Approximate values from a learned model for known or invented materials (not first-principles results)

We ran ML-HSE06+SOC on GaSb/Al0.25Ga0.75As0.125Sb0.875 on AlAs0.25Sb0.75(110) (remark: this method failed a lab check) and found that its electron barrier from the first layer into the second is 0.04 eV.
When Al0.625Ga0.375As0.5Sb0.5/InAs0.0625P0.9375 on InP(001) is calculated with ML-HSE06+SOC (remark: this method failed a lab check), the hole barrier from the first layer into the second is 0.53 eV.
When LaMnInTe3 (R-3) is calculated with ML-HSE06+D3, the estimated band gap is 1.61 eV.
We ran ML-r2SCAN+D3 on Si44S39Te10Sb7 glass (remark: a learned potential made the glass) and found that its formation energy is -0.29 eV/atom.
When Ba2CaGa2P4 (C2/m) (at 300 K) is calculated with ML-r2SCAN+rVV10, the isotopically pure lattice thermal conductivity is 3.02 W/(m K).
When the 4H-SiC–a-AlYO3 interface is calculated with ML-r2SCAN with hybrid band edges (remark: a learned potential made the glass; this method failed a lab check), the electron barrier is 0.70 eV.
We ran ML-DFT-r2SCAN on an Ag4Au7Ge(1-10) slab (P-1) and found that its work function is 4.80 eV.
We ran ML-r2SCAN, without spin-orbit coupling, over all directions on Li3Fe6Cu3Se8S4 (P-62c) and found that its mean electron mass is 3.7 electron masses.
We ran an ML model of the study of adsorption in HSE06+D4 (starting from r2SCAN's structures) on a SrZn3O4(0001) slab (P-62c) and found that its adsorption energy of NH3 by HSE06+D4 is -1.17 eV.
When Nb3Pb on top of N-terminated diamond(001) is calculated with ML-r2SCAN with HSE06 band edges (remark: this method failed a lab check), the electron barrier is 3.50 eV.
When ScPt3 on top of InAlAs2(110) is calculated with ML-DFT-r2SCAN, the interface energy is 0.52 J/m².
When GaSnBi2Te3Se3 (P-3m1) is calculated with ML-r2SCAN+rVV10, the energy of formation is -0.34 eV per atom.
When ReBr6 (R-3) is calculated with ML-r2SCAN+rVV10, the plasma frequency is 1.19 eV.
When a U2Pt2Sn(310) slab (P4_2/mnm) is calculated with ML-DFT-r2SCAN, the surface energy is 1.28 J/m².
When Ag3Sn on top of GaP(001) is calculated with ML-DFT-r2SCAN, the interface energy is 0.79 J/m².
We ran ML-r2SCAN+rVV10 with HSE06 band edges on the Be_Al defect in MgAl2Te4 (P4/nbm) (in the growth that favours it most) (remark: further charges may be stable) and found that its formation energy with Fermi level in mid gap is 0.33 eV.
We ran ML-DFT-r2SCAN on ZnSiAsP (I212121) (remark: without LO-TO splitting) and found that its top optical phonon is 465 cm⁻¹.
When the YOF(0001) (rhombohedral oxyfluoride type)–Ir(111) interface is calculated with ML-r2SCAN+rVV10 with HSE06 band edges, the electron barrier is 4.00 eV.
We ran ML-DFT-r2SCAN on the (100) surface of RbCuTiSe3 (Pnma) and found that its ionization potential is 2.14 eV.
We ran ML-DFT-r2SCAN on the (001) surface of FeCoS4 (P21/c) and found that its surface energy is 0.76 J/m².
We ran ML-DFT-r2SCAN on the crystalline Nb3Ta/a-ZrO2 interface, interfacial oxygen 7 nm⁻² (remark: a learned potential made the glass) and found that its unrelaxed work of separation is 2.75 J/m².
When amorphous Ge54As19S27 is calculated with ML-r2SCAN+rVV10 (remark: a learned potential made the glass), the density is 4.38 g/cm³.
We ran ML-DFT-r2SCAN on an YZnCuPd(110) slab (Pmma) and found that its work function is 3.62 eV.
We ran ML-r2SCAN+rVV10 on a Sc4Al2Zn3Au(110) slab (I-42m) and found that its work function is 3.91 eV.